# Approximate values from a learned model for real and hypothetical materials (not first-principles results)

## Li4Ca3U2In14 in P63mc
ML-r2SCAN results
estimated energy gap: 0.00 eV